ML estimates for known or invented materials (not simulated directly).

With ML-RPBE, we obtain for Ba3Tl2WO9(10-10) surface (P-3m1, #164) an adsorption energy of atomic hydrogen at the GGA-RPBE level of -1.27 eV.
Calculations on neodymium iridate (Cmc21, #36) with ML-r2SCAN meta-GGA (remark: 4f levels left out) yield a predicted electronic band gap of 0.00 eV.
Calculations on ordered Na2Zr0.5Ti0.5H2O4 (C2/m, #12) with ML-r2SCAN meta-GGA yield an electron effective mass m* of 5.5 m0.
With ML-HSE06 hybrid DFT, we obtain for GeNBr (Pnnm) a predicted electronic band gap of 3.48 eV.
Calculations on Tb on the Zn site in BeZnGe2As4 (I-4, #82) with ML-DD-RSH-CAM (remark: further charges may be stable; 4f levels left out) yield an E(0/-1) - E_VBM of 1.38 eV.
With ML-r2SCAN meta-GGA, we obtain for RbLi2B6O10Cl (P21, #4) a hole effective mass m_h* of 13.6 m0.
With an ML model of the study of adsorption in HSE06+D4 (starting from r2SCAN's structures), we obtain for SrSn(FeO3)2(10-14) surface (R-3, #148) a HSE06+D4 adsorption energy of hydrogen of -1.05 eV.
Calculations on Ti on the Sc site in ScSb3Te6 (R-3m, #166) with ML-r2SCAN+rVV10 with HSE06 band edges (remark: further charges may be stable) yield an E(0/-1) - E_VBM of 0.63 eV.
Calculations on a dilute Co impurity in elemental tantalum (Im-3m, #229) with ML-r2SCAN meta-GGA yield a solution enthalpy referenced to the pure solute element of 0.29 eV.
With ML-r2SCAN meta-GGA, we obtain for WTi2P4(001) surface (P21/m, #11) a work function φ of 5.23 eV.
With ML-r2SCAN+rVV10, we obtain for orthorhombic ZnSiN2(010) covered by cubic Sr3SnO(100) (remark: this method failed a lab check) an ideal work of separation of 1.78 J m-2.
With ML-r2SCAN+rVV10, we obtain for tetragonal NbRu(111) covered by hexagonal Ti2AlC(0001) (remark: this method failed a lab check) an ideal work of separation of 4.75 J m-2.